Surrogate-model predictions

Fd-3m YNi2(111) on Pm-3m HoRh(110) was studied in ML-predicted r²SCAN+rVV10, where its work of separation equals 2.73 J/m².
hexagonal MoTe2(0001) deposited on BaZrN2(001) was studied in ML-predicted r²SCAN+rVV10, where its work of separation equals 0.5 J/m².
Within ML-predicted r²SCAN+rVV10, ZrC(100) deposited on Ge(110) (remark: this method failed a lab check: work of separation) is found to have a work of separation of 2 J/m².
Within ML-predicted r²SCAN+rVV10, HgF2(111) deposited on K2PtCl6(111) is found to have a work of separation of 0.44 J/m².
orthorhombic SrZrO3(010) deposited on AgAlS2(101) was studied in ML-predicted r²SCAN+rVV10, where its work of separation equals 1.2 J/m².
Within ML-predicted r²SCAN+rVV10, Zr(0001) deposited on hexagonal CdS(0001)A (remark: this method failed a lab check: work of separation) is found to have a work of separation of 2.77 J/m².
Within ML-predicted r²SCAN+rVV10, AcH2(110) deposited on LaSF(101) (remark: this method failed a lab check: work of separation) is found to have a work of separation of 1.09 J/m².
Within ML-predicted r²SCAN+rVV10, LaMg2(111) deposited on CaCrO4(110) (remark: this method failed a lab check: work of separation) is found to have a work of separation of 3.26 J/m².
ZrRh3(110) deposited on Nb3B2(110) was studied in ML-predicted r²SCAN+rVV10, where its work of separation equals 5.05 J/m².
Within ML-predicted r²SCAN+rVV10, Ba2Nb5O9(001) deposited on BaMg2Bi2(0001) (remark: this method failed a lab check: work of separation) is found to have a work of separation of 1.11 J/m².
Within ML-predicted r²SCAN+rVV10, Ta(100) deposited on Mg2Sn(111) (remark: this method failed a lab check: work of separation) is found to have a work of separation of 2.06 J/m².
P6/mmm SrAg5(0001) on Pm-3m NdB6(111) was studied in ML-predicted r²SCAN+rVV10, where its work of separation equals 1.63 J/m².
Within ML-predicted r²SCAN+rVV10, TaN(11-20) (P-62m) deposited on SrTl(100) is found to have a work of separation of 2.67 J/m².
Pt3Si(10-1) deposited on Zr5Ge3(10-10) was studied in ML-predicted r²SCAN+rVV10, where its work of separation equals 4.67 J/m².
Ag(111) on Ga2O3(11−20) (corundum structure) was studied in ML-predicted r²SCAN+rVV10 (remark: this method failed a lab check: a work of adhesion's change between two substrates), where its work of separation equals 0.86 J/m².
CoPt(001) deposited on KLaTe2(10-14) was studied in ML-predicted r²SCAN+rVV10 (remark: this method failed a lab check: work of separation), where its work of separation equals 1.78 J/m².
Within ML-predicted r²SCAN+rVV10, ZnRh2O4(100) deposited on Ba3TiS5(001) is found to have a work of separation of 1.44 J/m².
In(110) deposited on Ti3AlN(100) was studied in ML-predicted r²SCAN+rVV10, where its work of separation equals 1.95 J/m².
Nb5Si3(101) deposited on LaInO3(110) was studied in ML-predicted r²SCAN+rVV10 (remark: this method failed a lab check: work of separation), where its work of separation equals 2.74 J/m².
Within ML-predicted r²SCAN+rVV10, Ag(110) deposited on TaSi2(0001) is found to have a work of separation of 2.3 J/m².
Hf(0001) deposited on TmIn3(110) was studied in ML-predicted r²SCAN+rVV10, where its work of separation equals 2.71 J/m².
Within ML-predicted r²SCAN+rVV10, TbZn(110) deposited on RbHoS2(10-14) (remark: this method failed a lab check: work of separation) is found to have a work of separation of 1.29 J/m².
Within ML-predicted r²SCAN+rVV10, Fm-3m CaS(100) on I4/mmm Rb2CaH4(001) is found to have a work of separation of 0.24 J/m².
Ge(100) deposited on SrS(100) was studied in ML-predicted r²SCAN+rVV10, where its work of separation equals 0.62 J/m².
Pt(100) deposited on Hf(0001) was studied in ML-predicted r²SCAN+rVV10, where its work of separation equals 6.99 J/m².
ScB2(11-20) deposited on LuRh2(100) was studied in ML-predicted r²SCAN+rVV10, where its work of separation equals 4.37 J/m².
Within ML-predicted r²SCAN+rVV10, Ru(0001) deposited on Mo2GaC(10-10) is found to have a work of separation of 2.89 J/m².
Within ML-predicted r²SCAN+rVV10, Pd(100) deposited on Th(111) is found to have a work of separation of 4.81 J/m².
YZn(111) deposited on FeGa3(111) was studied in ML-predicted r²SCAN+rVV10 (remark: this method failed a lab check: work of separation), where its work of separation equals 2.73 J/m².
Within ML-predicted r²SCAN+rVV10, NbC(100) deposited on AuSn4(010) is found to have a work of separation of 1.21 J/m².
Within ML-predicted r²SCAN+rVV10, CuGaO2(01-12) deposited on rhombohedral CuAlO2(01-12) is found to have a work of separation of 2.31 J/m².
Fd-3m Si(110) on Pm-3m SrTiO3(110) was studied in ML-predicted r²SCAN+rVV10, where its work of separation equals 1.74 J/m².